Approximate values from a learned model for known or invented materials:

Calculations on Cs3KCd2Br8 (P-3m1) with ML-r2SCAN+rVV10 yield a valence band DOS mass of 7 mₑ.